To the reader: each result here is what a machine-learned model estimates the named functional would give, not a calculation or measurement. Some random noise has been added.

The ML-predicted HSE number for the binding energy (positive if they attract) (between neutral defects) of the complex formed by a substitutional chromium impurity at the silicon site and a substitutional cadmium impurity at the silicon site in zinc blende Si0.5Ge0.5 (ordered arrangement of the alloy atoms) is about 0.42 eV.
At the ML-predicted HSE level, the association energy (positive means attraction) for neutral pair from neutral constituents for the W-W pair (W(Si)–W(i)) in zircon-type ZrSiO4 is about 3.8 eV.
The entry for the F–Li complex (F_Te–Li_Cd) in zinc-blende cadmium telluride (F-43m, cubic) records the ML-predicted HSE E_b for neutral defects (energy released on pairing) as 1.69 eV.
The ML-predicted r2SCAN+rVV10 result for the work of separation (relaxed separated slabs minus the joined interface, per unit area, with the impurity on its preferred side) of the In(101)/CeO₂(111) boundary decorated with B at 0.44 monolayer coverage (remark: this method failed a lab check: a work of adhesion's change between two substrates) is about 1.0 J m⁻².
The ML-predicted r²SCAN data give the segregation energy (energy change on moving the dopant from inside the semiconductor to its most stable interface site) for substitutional Mg at the interface of Si(001) with an overlayer of a-Zr₀.₉Al₀.₁O₁.₉₅ (remark: an idealized interface; a learned potential made the glass) as -1.1 eV.
Result for Pt(111)/tetragonal zirconia-type HfO₂(101) with O at 11.1 atoms per nm² between film and substrate (remark: this method failed a lab check: a work of adhesion's change between two substrates), ML-predicted r2SCAN+rVV10 level, work of separation (relaxed, with the impurity staying on whichever surface gives the lower energy): 0.5 J m⁻².
Using ML-predicted r²SCAN, we find that the segregation energy for a single Pd interstitial at the interface of Si(110) with an overlayer of Cr₃Si (remark: an idealized interface) is -1.8 eV.
The ML-predicted HSE number for the binding energy (positive if they attract) (between neutral defects) of interstitial B next to interstitial Na in wurtzite GaN (P63mc) is 1.3 eV.
Applied to an Al–Sc defect pair (Alᵢ–Sc_Ge) in zinc-blende Si₀.₅Ge₀.₅ (ordered mixed crystal), ML-predicted HSE gives the binding energy (neutral pair from neutral constituents, positive if bound) as 3.9 eV.
Property: best-site segregation energy (interface minus semiconductor interior); system: an interstitial vanadium atom at the plane of contact between TiNiGa (relaxed from COD 1522447) and Ge(110) (remark: an idealized interface); ML-predicted r²SCAN value: -3.08 eV.
